# Machine-learning estimates for materials that may not exist (not calculations)

Within ML-r²SCAN+U, Cs$_{4}$O$_{6}$W$_{3}$ (P-1) is found to have a m*$_{DOS}$ (electrons) of 4.2 m_e.
V11Al4 (P42/mnm) was studied in ML-r2SCAN, where its absorptive part of the interband relative permittivity at 5 eV equals 7.81.
Zn7Cu10Sn2Au7 (Cmc21) was studied in ML-r2SCAN, where its absorptive part ε$_{2}$ of the interband dielectric function averaged from 800 to 2500 nm equals 60.7.
Ba2ZnSeO6 (I4/mmm) was studied in ML-r2SCAN, where its E$_{ZPE}$ equals 56.3 meV/atom.
Mg2PdO4 (Pbam) was studied in ML-r2SCAN, where its F$_{vib}$(100 K) equals 73.9 meV/atom.
P21/c Pd7Se2(10-1) on Fm-3m Ir(111) was studied in ML-r²SCAN+rVV10, where its minimum distance across the interface d$_{min}$ equals 2.55 Å.
Within ML-r2SCAN, FeH$_{8}$Mg$_{2}$Ra (Cm) is found to have a T$_{D}$ derived from the average phonon frequency of 1502 K.
Within ML-r²SCAN+rVV10, C$_{26}$H$_{26}$S$_{2}$ (P-1) is found to have a c-axis hole effective mass of 2.95 m_e.